* Ba2Ga2Pd in C2/m, No. 12: ML-r2SCAN meta-GGA shear modulus 11 GPa
* Np2O6Te in C2/m, No. 12: ML-r²SCAN+rVV10 mean electron effective mass 7 electron masses
* CaNa2O4 in C2/c, No. 15: ML-r2SCAN meta-GGA predicted band gap 3.2 eV
* V3Mo2Cr in P4mm, (111) surface: ML-r2SCAN meta-GGA work function 4.2 eV
* CaGe2Hf in R-3m, No. 166: ML-r2SCAN meta-GGA plasma frequency 3.7 eV
* Sn2H6C11SeS2 in C2, No. 5: ML-r²SCAN and r²SCAN+rVV10 static dielectric constant 6.3
* Cu2F2SSeSn2 in C222, No. 21: ML-HSE06 hybrid DFT electronic permittivity 7.5
* MnWO4 in P2/c, (010) surface: ML-r²SCAN+U+rVV10 ionization potential 6.0 eV
* In2MoO6 in P42/mnm, No. 136, Nb dopant on a Mo site: ML-r²SCAN with HSE06 band edges (remark: further charges may be stable) transition level above valence band (0/-1) 0.7 eV
* largely disordered AgRe/ZrO2, interfacial oxygen 2 nm⁻²: ML-r2SCAN meta-GGA (remark: a learned potential made the glass) unrelaxed work of separation 1.9 J/m²
* B2Ga6Ni3Sc3V2 in C2/m, No. 12, (3 1 -1) slab: an ML model of the study of adsorption in HSE06 (starting from r²SCAN+rVV10's structures) adsorption energy of S by HSE06 -2.7 eV
* Ba2H3I in P-3m1, No. 164: ML-r2SCAN meta-GGA mean electron effective mass 0.6 electron masses
* NaPo2Y in R-3m, No. 166: ML-r2SCAN meta-GGA electronic permittivity 7.7
* La3SbO3 in C2/m, Al on Sb's site: ML-HSE06 hybrid DFT (remark: further charges may be stable) transition level above valence band (0/-1) 0.3 eV
* BaZrWO6 in P-31c, O vacancy: ML-HSE06 hybrid DFT (remark: further charges may be stable) transition level above valence band (+1/0) 3.9 eV
* HgTe4Tl2 in I-4, No. 82: ML-r²SCAN+rVV10 mean lattice thermal conductivity with one isotope of each element at 300 K by the Boltzmann equation in r2SCAN 0.9 W/(m K)
* In0.1875Al0.5625Ga0.25P/Al0.25Ga0.75As0.5625Sb0.4375 on GaAs0.875P0.125(001): ML-HSE06 + spin-orbit coupling (remark: this method failed a lab check) electron barrier from the first layer into the second 0.3 eV
* As2MgSn in I-42d, No. 122, Ni dopant on a Sn site: ML-r²SCAN+rVV10 with HSE06 band edges (remark: further charges may be stable) transition level above valence band (0/-1) 0.5 eV
* GeNa2P6Si3 in C2, No. 5, temperature: 300: ML-r2SCAN meta-GGA mean lattice thermal conductivity with one isotope of each element at 300 K by the Boltzmann equation in r2SCAN 1.3 W/(m K)
* lanthanum(III) fluoride in Fd-3m, No. 227: ML-r2SCAN meta-GGA (remark: without LO-TO splitting) highest zone-center phonon frequency 410 cm⁻¹
* ZnAl2ZrN4 in Pc, Nb on Zr's site: an ML model of the study of a defect (r²SCAN, against HSE06's band edges) (remark: further charges may be stable) defect's formation energy in mid-gap, under the growth that favours it 0.4 eV
* ScAl3N4 in Cm, interstitial H: an ML model of the study of a defect (r²SCAN, against HSE06's band edges) (remark: further charges may be stable) defect's formation energy in mid-gap, under the growth that favours it 1.4 eV
* Zr2Si on F-terminated diamond(001): ML-r²SCAN with HSE06 band edges (remark: this method failed a lab check) electron barrier 0.4 eV
* ZrW2 on GaN(000-1): ML-r2SCAN meta-GGA interface energy -0.8 J/m²
* TaSi2 on top of Cd2SeTe(001): ML-r2SCAN meta-GGA interface energy 1.6 J/m²
* ML BiOCl/VN(100) interface: ML-r²SCAN+rVV10 with HSE06 band edges (remark: this method failed a lab check) electron barrier -0.4 eV
* Hf2Pd2Ta2Zn in Imm2, No. 44: ML-r2SCAN meta-GGA formation energy -0.4 eV per atom
* monolayer PbI2 on Ni(111): ML-r²SCAN+rVV10 with HSE06 band edges (remark: this method failed a lab check) electron barrier -0.1 eV
* amorphous Sb23Te47S30: ML-r²SCAN+rVV10 (remark: a learned potential made the glass) formation energy 0.0 eV/atom
* Hf0.9Lu0.1O1.95/SiGe3 interface: ML-r²SCAN with hybrid band edges (remark: a learned potential made the glass; this method failed a lab check) electron barrier 2.4 eV
* amorphous (Al2O3)0.46(SiO2)0.35(BaO)0.19: ML-r2SCAN meta-GGA (remark: a learned potential made the glass) static dielectric constant 8
* CeHN3Th in P3m1, No. 156: ML-r²SCAN+rVV10 bulk modulus 122 GPa